Estimates, from a fitted model

For each compound: ML-estimated band gap [eV]; ML-estimated volume per atom [Å³]; ML-estimated volume modulus [GPa]; ML-estimated Debye temperature [kelvin]; ML-estimated highest Γ-point phonon frequency [cm⁻¹]
Bi6Sn3Te12S3Ir2 0.22, 29.7, 38.7, 163, 220
CsTaS2 1.20, 24.0, 55, 218, 390
K2SnCl6O18 5.96, 15.77, 15.0, 226, 1100
AgAl0.18Ga0.82Te2 (space group I-42d) 1.44, 29.6, 41.9, 181, 290
In(CuS)3 1.20, 17.97, 63, 252, 340
InAlSb1.98Bi0.02 1.01, 31.2, 52, 241, 320
Zn3TbP3 0.75, 19.57, 74, 358, 340
In2Ba0.6Sr0.4Se4 2.24, 29.3, 31.7, 185, 250